compound & space group & method & result \\
\hline
W$_2$Y$_2$Ge$_2$C & C2/m, #12 & ML-r²SCAN & orientation-averaged linear expansion coefficient α(300 K) 7.0 10⁻⁶/K \\
titanium tantalum carbide (Ti$_3$TaC$_3$) & Cmcm, #63 & ML-r²SCAN & orientation-averaged linear expansion coefficient α(300 K) 5.6 10⁻⁶/K \\
palladium rhodium germanide (Pd$_2$RhGe) & Pmm2, #25 & ML-r²SCAN & orientation-averaged linear expansion coefficient α(300 K) 12.0 10⁻⁶/K \\
Mo$_6$InSe$_6$S$_2$ & R-3, #148 & ML-r²SCAN+rVV10 & orientation-averaged linear expansion coefficient α(300 K) 12.3 10⁻⁶/K \\
zirconium tantalum nitride (Zr$_4$TaN$_4$) & I4/m, #87 & ML-r²SCAN, quasi-harmonic to first order & mean linear thermal expansion coefficient at room temperature from r2SCAN 5.9 10⁻⁶/K \\
palladium monocarbide (PdC) & P-6m2, #187 & ML-r²SCAN & orientation-averaged linear expansion coefficient α(300 K) 9.4 10⁻⁶/K \\
intermetallic Sc$_4$Rh$_2$In$_5$ & P2/m, #10 & ML-r²SCAN, quasi-harmonic to first order & mean linear thermal expansion coefficient at room temperature from r2SCAN 13.2 10⁻⁶/K \\
intermetallic Ta$_5$Pd & P6$_3$/mmc, #194 & ML-r²SCAN, quasi-harmonic to first order & mean linear thermal expansion coefficient at room temperature from r2SCAN 6.4 10⁻⁶/K \\
Y3Ir3Zn & Cmcm & ML-r²SCAN & orientation-averaged linear expansion coefficient α(300 K) 9.9 10⁻⁶/K \\
C$_{24}$H$_{28}$B$_2$N$_4$Ni & P-1, #2 & ML-r²SCAN, quasi-harmonic to first order & mean linear thermal expansion coefficient at room temperature from r2SCAN 21.6 10⁻⁶/K \\
SrCa3Hf2Ge2O12 & I4/m & ML-r²SCAN & orientation-averaged linear expansion coefficient α(300 K) 8.4 10⁻⁶/K \\
Bi$_2$MnO$_6$H & Pmn2$_1$, #31 & ML-r²SCAN, quasi-harmonic to first order & mean linear thermal expansion coefficient at room temperature from r2SCAN 12.4 10⁻⁶/K \\
BaTiO2(O2) & Pna21 & ML-r²SCAN, quasi-harmonic to first order & mean linear thermal expansion coefficient at room temperature from r2SCAN 11.4 10⁻⁶/K \\
titanium palladium gold oxide (Ti$_9$Pd$_3$Au$_4$O$_4$) & P4/mmm, #123 & ML-r²SCAN & orientation-averaged linear expansion coefficient α(300 K) 10.6 10⁻⁶/K \\
Ga$_2$B$_2$Sb$_3$As$_3$ & Pm-3m, #221 & ML-r²SCAN & orientation-averaged linear expansion coefficient α(300 K) 11.7 10⁻⁶/K \\
La6Cr3Co19Ge12 & P6/mmm & ML-r²SCAN, quasi-harmonic to first order & mean linear thermal expansion coefficient at room temperature from r2SCAN 12.6 10⁻⁶/K \\
iron niobium carbide (FeNbC$_2$) & R-3m, #166 & ML-r²SCAN, quasi-harmonic to first order & mean linear thermal expansion coefficient at room temperature from r2SCAN 7.3 10⁻⁶/K \\
GdGaO3 & Pnma & ML-r²SCAN & orientation-averaged linear expansion coefficient α(300 K) 7.9 10⁻⁶/K \\
Sr$_3$Ba$_2$Se$_5$O$_{20}$ & R-3m, #166 & ML-r²SCAN, quasi-harmonic to first order & mean linear thermal expansion coefficient at room temperature from r2SCAN 16.8 10⁻⁶/K \\
intermetallic Li$_3$YIn$_4$ & R-3m, #166 & ML-r²SCAN, quasi-harmonic to first order & mean linear thermal expansion coefficient at room temperature from r2SCAN 24.0 10⁻⁶/K \\
ordered Sr$_{0.5}$Ca$_{0.5}$O & R-3m, #166 & ML-r²SCAN, quasi-harmonic to first order & mean linear thermal expansion coefficient at room temperature from r2SCAN 12.6 10⁻⁶/K \\
calcium mercury titanium oxide (Ca$_3$HgTi$_4$O$_{12}$) & P2$_1$/m, #11 & ML-r²SCAN, quasi-harmonic to first order & mean linear thermal expansion coefficient at room temperature from r2SCAN 10.2 10⁻⁶/K \\
OsSbS & P2$_1$/c, #14 & ML-r²SCAN & orientation-averaged linear expansion coefficient α(300 K) 5.7 10⁻⁶/K \\
intermetallic LiBe$_{15}$FeCu & P-6m2, #187 & ML-r²SCAN, quasi-harmonic to first order & mean linear thermal expansion coefficient at room temperature from r2SCAN 12.4 10⁻⁶/K \\